Machine-learning estimates, not calculations

Calculations on a nearest-neighbor pair of interstitial Mn and S on the O site in θ-Al2O3 with ML-predicted HSE06 yield a neutral complex dissociation energy of 0.23 eV.
Calculations on a Mg atom occupying a Hf site paired with a Na_Hf substitution in polar orthorhombic HfO2 with estimated HSE06 yield a binding energy for Mg_Hf(0) + Na_Hf(-1) → Mg_Hf–Na_Hf(-1) of 1.43 eV.
With ML-HSE06, we obtain for the first-neighbour pair formed by the O vacancy and Li occupying one Si site in α-quartz SiO2 (space group P3221) (remark: shallow levels aren't counted) a ε(+2/+1) − E_V of 0.13 eV.
With ML-HSE06, we obtain for a N_C substitution next to Te at a C site in diamond (C) (remark: shallow levels aren't counted) a +1/0 thermodynamic level (from VBM) of 4 eV.
With estimated HSE06, we obtain for the N interstitial adjacent to the B_C substitutional defect in 4H-SiC an equilibrium binding energy at the conduction band's bottom of -0.34 eV.
With estimated HSE06, we obtain for a C_i interstitial paired with a Ni_i interstitial in monoclinic ZrO2 a binding energy of the -2 complex of 0.95 eV.
With ML-estimated HSE06, we obtain for one Fe atom in an interstitial position and substitutional Sn on the Si site on neighbouring sites in sinoite (Si2N2O) (remark: shallow levels aren't counted) a 0/-1 ionization level above the VBM of 4.59 eV.
Calculations on a nearest-neighbor pair of manganese replacing an aluminum atom and silver on the aluminum site in w-AlN with ML-HSE06 yield an association energy for Ag_Al(-2) + Mn_Al(-1) → Ag_Al–Mn_Al(-3) of -0.94 eV.
Calculations on vanadium migration by the interstitial mechanism in InGaZnO4 (space group P2/m) (ordered crystalline, charge +3) with ML-r2SCAN yield a migration barrier of 1.16 eV.
With surrogate HSE06, we obtain for a nearest-neighbor pair of a Ti atom occupying a Ga site and F at a N site in wurtzite GaN a pair binding energy (F_N(0) + Ti_Ga(+1) → F_N–Ti_Ga(+1)) of 0.53 eV.
Calculations on the Sn_Zn-Zr_Zn complex in wurtzite ZnO (space group P63mc) with ML-predicted HSE06 yield a binding energy, neutral complex from neutral partners of 0 eV.
With estimated HSE06, we obtain for Cl at a site normally held by O with the W-on-Ga substitution as its nearest neighbour in monoclinic Ga2O3 (remark: shallow levels aren't counted) a transition level below conduction band (+2/+1) of 1.23 eV.